Properties predicted by machine learning for possibly hypothetical materials (not simulated directly).

1. Sr6Zn2Sc (Immm): ML-r²SCAN V/N 40 Å3/atom
2. Tl2CeInTe4 (P2/m): ML-r²SCAN spin polarization ratio at the Fermi level 44 %
3. Ba5V2GeS8O6 (P212121): ML-r²SCAN hole polaron stabilization energy 150 meV
4. ScSn3Zn (Cm): ML-r²SCAN R(650 nm) 69 %